Output of a DFT surrogate for materials that may not exist (not calculations).

ML-r2SCAN+rVV10 run on PbPdTcK8Br12(103) (No. 136) finished: IP = 4.40 eV
ML-r2SCAN+rVV10 run on ZnAl2P2S (Imm2), (051) surface finished: IP = 6.01 eV
ML-r2SCAN+rVV10 run on Ga2O3/SiO2/MgO-doped SnO2 glass (8.1 mol% Ga2O3, 7.6 mol% SiO2 and 6.5 mol% MgO) (remark: a learned potential made the glass) finished: density (d) = 6.01 g cm⁻³
ML-DFT (r2SCAN) run on Ba3Pd8Bi (R3m) finished: enthalpy of formation = -0.49 eV/atom
ML-r2SCAN+rVV10 run on C16H12CdN6Sn4 (P21/c) finished: effective mass of a hole (m*_h) = 1.98 mₑ
ML-DFT (r2SCAN) run on Co3IrGa4 (I4/mmm) finished: enthalpy of formation = -0.24 eV/atom
ML-r2SCAN+rVV10 run on Zr-terminated Zr2SnC(0001) with a Pd(111) overlayer (remark: this method failed a lab check) finished: ideal work of separation = 5.37 J m-2
ML-r2SCAN+rVV10 run on La0.7Si0.21B0.09O0.74N0.58 glass (remark: a learned potential made the glass) finished: E = 79 GPa
ML-DFT (r2SCAN) run on MnCoPtGe (F-43m), (211) surface finished: γ_surf = 1.58 J m-2
ML-r2SCAN+rVV10 run on Ge53Te47 glass (remark: a learned potential made the glass) finished: density (d) = 5.51 g cm⁻³
ML-DFT (r2SCAN) run on La11Co2Cu5Hg26 (Pmm2) finished: estimated VBM–CBM gap = 0.00 eV
ML-r2SCAN+rVV10 with HSE06 band edges run on rhombohedral RbNdS2(10-11) deposited on orthorhombic Cs2P3(001) (remark: 4f levels left out) finished: valence band offset ΔE_v (positive if lower in Cs2P3) = -2.53 eV